# ML estimates for materials that may not exist (not simulated directly)

When Co3Ir2 (space group R-3m) is calculated with ML-r2SCAN meta-GGA, the mean interband ε2 from 800 to 2500 nm is 59.2.